Surrogate-model predictions

- hexagonal ZrB2(0001)/tetragonal BiOCl(001): ML-estimated r2SCAN+rVV10 (remark: this method failed a lab check: work of separation) work of interfacial separation 1.61 J m-2
- rhombohedral Ba2PCl(10-14)/cubic BaSe(100): ML-estimated r2SCAN+rVV10 work of interfacial separation 0.86 J m-2